Estimated by a model fitted to DFT

zinc-blende GaAs (F-43m), Al on Ga's site next to Ca on Ga's site by estimated HSE06 => E_B (neutral) 0.01 eV
cuprite (Cu2O), extra Be atom between lattice sites adjacent to As at a site normally held by O by ML-estimated HSE06 => binding energy (positive if they attract) (As_O(-1) + Be_i(+1) → As_O–Be_i(0)) 0.94 eV
rutile TiO2 (P42/mnm), Na_i defect adjacent to the Sn-on-Ti substitution by ML-predicted HSE06 => binding energy (positive if they attract) (between neutral defects) -0.06 eV
zircon-type HfSiO4, complex of Zr at a site normally held by Hf and H at an interstitial site at nearest-neighbour separation by ML-estimated HSE06 => defect-pair binding energy for Zr_Hf(-1) + H_i(-1) → Zr_Hf–H_i(-2) -0.16 eV
germanium, nearest-neighbour configuration of N at a site normally held by Ge and substitutional Zn on the Ge site by surrogate HSE06 => reaction energy gain for N_Ge(+1) + Zn_Ge(-2) → N_Ge–Zn_Ge(-1) 1.41 eV
sinoite (Si2N2O), complex of Cl at an interstitial site and a single Si vacancy at nearest-neighbour separation by surrogate HSE06 => binding energy in the neutral charge state 4.24 eV
4H-SiC (P63mc), Al_Si substitutional defect next to one F atom in place of a host C atom by surrogate HSE06 => binding energy (positive if they attract) (Al_Si(-1) + F_C(+3) → Al_Si–F_C(+2)) 2.29 eV
monoclinic HfO2, Fe at a site normally held by Hf and the C_O substitutional defect on neighbouring sites by ML-predicted HSE06 => binding energy of the +1 complex 2.69 eV
zinc-blende InP, one Mg atom in place of a host In atom in the first coordination shell of one B atom in place of a host In atom by surrogate HSE06 => association energy for B_In(0) + Mg_In(-1) → B_In–Mg_In(-1) 0.02 eV
wurtzite ZnO, one Fe atom in place of a host Zn atom adjacent to Sn at a site normally held by Zn by ML-estimated HSE06 => neutral-state association energy 0.17 eV
zinc-blende GaP, one Cl atom in an interstitial position directly beside substitutional F on the P site by ML-predicted HSE06 => fixed-charge binding energy (q = -1) 1.59 eV
bixbyite In2O3, Al in place of one In atom next to Ca replacing an In atom by estimated HSE06 => binding energy (positive if they attract) (between neutral defects) 0.44 eV
diamond cubic Si (Fd-3m), Pt_Si-Mn_i complex by estimated HSE06 => charge-neutral pair binding energy 1.57 eV
alpha-quartz SiO2, interstitial F beside a Zn atom occupying a Si site by estimated HSE06 => binding energy (positive if they attract) (Zn_Si(0) + F_i(0) → Zn_Si–F_i(0)) 1.4 eV
monoclinic Ga2O3, Zn atom occupying a Ga site beside Br in place of one O atom by ML-predicted HSE06 => complex binding energy for total charge 0 0.89 eV
zinc-blende ZnS, one Ti atom in place of a host Zn atom and interstitial N side by side by ML-HSE06 => binding energy of the +1 complex 1.62 eV